Estimated by a model fitted to DFT

compound, method, remark, work of separation [J m-2]
HoAs(100) on an Al(111) substrate, ML-predicted r2SCAN+rVV10, -, 1.17
Ba2ZrS4(001) on a hexagonal CdS(11-20) substrate, ML-predicted r2SCAN+rVV10, -, 0.85
InN(10-10) on a ZnAs(001) substrate, ML-predicted r2SCAN+rVV10, -, 1.78
Pbcn Mo2C(101) on I4/mmm Rb2HgO2(110), ML-predicted r2SCAN+rVV10, this method failed a lab check: work of separation, 1.88
YNi2(110) on a CdSnAs2(110) substrate, ML-predicted r2SCAN+rVV10, this method failed a lab check: work of separation, 2.71
ScRh3(110) on a Li2Te(110) substrate, ML-predicted r2SCAN+rVV10, this method failed a lab check: work of separation, 1.54
FePt(100) on a TiSe2(0001) substrate, ML-predicted r2SCAN+rVV10, -, 1.54
Pbca PdSe2(001) on Pnnm OsP2(101), ML-predicted r2SCAN+rVV10, -, 1.29
Fm-3m Yb(111) on Im-3m W(100), ML-predicted r2SCAN+rVV10, -, 2.65
P6/mmm NbB2(10-11) on Pm-3m Ni3Ge(110), ML-predicted r2SCAN+rVV10, -, 4.34
P41212 SiO2(101) on P-3m1 Ba5Nb4O15(0001), ML-predicted r2SCAN+rVV10, -, 0.95
Ru(0001) on a CoAl(100) substrate, ML-predicted r2SCAN+rVV10, -, 5.28